Estimates, from a fitted model

For each compound: ML-estimated elastic constant C44 [GPa]; ML-estimated volume per atom [Å³]; ML-estimated bulk modulus [GPa]
Cs0.7Ni0.3: 2.5 51.1 8.1
Mn₀.₈₈₂Cd₀.₀₉₈Mg₀.₀₁Ca₀.₀₁CO₃: 40 10.64 110
YS6: 5.8 23.8 19.1
Ta₀.₂₄W₀.₇₆ (#229): 130 16.24 283
Rb₃TeBr₇: 7.0 35.9 12.9
LaK₃Cl₆: 7.3 32.2 17.4
GeCo₃: 48 11.36 192
AlCu₃: 90 12.40 131